Estimated by a model fitted to DFT

surrogate HSE06 gives Na$_{\mathrm{Al}}$-P$_{\mathrm{Al}}$ in sapphire (aluminum(III) oxide) an E$_{b}$ for (Na$_{\mathrm{Al}}$-P$_{\mathrm{Al}}$)′′′′′′ formed from Na$_{\mathrm{Al}}$′′ + P$_{\mathrm{Al}}$′′′′ (positive = bound) of -1.86 eV.
estimated HSE06 predicts that V$_{\mathrm{O}}$-Fe$_{\mathrm{i}}$ in bixbyite diindium trioxide has an E$_{b}$ for (V$_{\mathrm{O}}$-Fe$_{\mathrm{i}}$)$^{••}$ formed from V$_{\mathrm{O}}^{•}$ + Fe$_{\mathrm{i}}^{•}$ (positive = bound) of 0.5 eV.
ML-HSE06 predicts that B$_{\mathrm{Si}}$-Re$_{\mathrm{C}}$ in β-carborundum has an E$_{b}$ for Fermi level at the valence band maximum (positive = bound) of 2.75 eV.
ML-estimated HSE06 gives Cd$_{\mathrm{Hf}}$-In$_{\mathrm{Hf}}$ in monoclinic hafnium(IV) oxide [P2$_{1}$/c] an E$_{b}$ for (Cd$_{\mathrm{Hf}}$-In$_{\mathrm{Hf}}$)′ formed from Cd$_{\mathrm{Hf}}^{×}$ + In$_{\mathrm{Hf}}$′ (positive = bound) of 0.52 eV.